1. Sr5Si3/BP(110) interface: ML-DFT-r2SCAN areal energy density of the interface 0.68 J/m²